Machine-learning estimates, not calculations

formula & theory & remark & work of separation [J/m²] \\
\hline
PdGa(100) deposited on V$_2$C(110) & ML-r2SCAN+rVV10 & - & 3.8 \\
C2/m TaTe2(20-1) on P42/mnm MoO2(100) & ML-r2SCAN+rVV10 & - & 0.4 \\
ZnF$_2$(100) deposited on Cu$_2$GeSe$_3$(010) & ML-r2SCAN+rVV10 & - & 0.4 \\
cubic GeTe(100) deposited on KLaS$_2$(10-11) & ML-r2SCAN+rVV10 & - & 0.5 \\
P63/mmc Mg(10-10) on C2/m CuNbO3(021) & ML-r2SCAN+rVV10 & this method failed a lab check: work of separation & 1.7 \\
V$_2$AlC(0001) deposited on fcc Co(100) & ML-r2SCAN+rVV10 & - & 5.7 \\
RhSi(001)–Pt(001) interface & ML-r2SCAN+rVV10 & this method has passed no lab check, and failed one on pairs that react & 3.7 \\
MgAg(110) deposited on WSi$_2$(001) & ML-r2SCAN+rVV10 & - & 2.5 \\
WSi$_2$(101) deposited on hexagonal Co(10-10) & ML-r2SCAN+rVV10 & - & 4.1 \\
Ti(10-10) deposited on Cr$_2$AlC(0001) & ML-r2SCAN+rVV10 & - & 5.1 \\
Nb(110) deposited on TaAs(001) & ML-r2SCAN+rVV10 & - & 4.9 \\
CoSn$_2$(100) deposited on GaAs(110) & ML-r2SCAN+rVV10 & this method failed a lab check: work of separation & 0.8 \\
Pm-3m MgPd(100) on F-43m AlAs(110) & ML-r2SCAN+rVV10 & this method failed a lab check: work of separation & 2 \\
MoO$_2$(100)–RuAl(110) interface & ML-r2SCAN+rVV10 & this method has passed no lab check, and failed one on pairs that react & 2.2 \\
TaSb$_2$(001) deposited on MgTiO$_3$(01-12) & ML-r2SCAN+rVV10 & this method failed a lab check: work of separation & 2.4 \\
SrF$_2$(111) deposited on SrCN$_2$(01-12) & ML-r2SCAN+rVV10 & - & 0.5 \\
Os(0001) deposited on SiC$_2$N$_4$(111) & ML-r2SCAN+rVV10 & this method failed a lab check: work of separation & 1.5 \\
La(001) on VB(101) (CrB structure) & ML-r2SCAN+rVV10 & this method has passed no lab check, and failed one on pairs that react & 2.8 \\
Nb$_5$Ge$_3$(211) deposited on BaMoO$_4$(101) & ML-r2SCAN+rVV10 & this method failed a lab check: work of separation & 1.1 \\
InSb(100) deposited on CaS(100) & ML-r2SCAN+rVV10 & - & 0.4 \\
Fm-3m HoS(100) on Fm-3m Ir2P(110) & ML-r2SCAN+rVV10 & - & 2.4 \\
Ti(0001) deposited on trigonal La$_2$O$_3$(0001) & ML-r2SCAN+rVV10 & this method failed a lab check: work of separation & 2.2 \\
Pd$_2$Ge(10-10) deposited on Hf$_5$Si$_3$(10-11) & ML-r2SCAN+rVV10 & - & 3.7 \\
P63/mmc Sr(10-10) on P-6m2 MoC(11-20) & ML-r2SCAN+rVV10 & - & 2.1 \\